Learned estimates of DFT results for known or invented materials (not first-principles results)

## Zr<sub>3</sub>Ti<sub>4</sub>PtO<sub>16</sub> (P-1), (001) surface
ML-r2SCAN results
ionisation energy: 7.14 eV

## Th<sub>2</sub>N<sub>2</sub>Se (P-3m1)
ML-HSE06 results
high-frequency dielectric constant: 7.17

## SrSiO<sub>3</sub> (Pbcn), (110) surface, from the bulk band edges
ML-r²SCAN+U results
ionisation energy: 6.75 eV

## CuCd<sub>2</sub>GaTe<sub>4</sub> (I-4), (100) surface, from the bulk band edges
ML-r2SCAN results
ionisation energy: 4.94 eV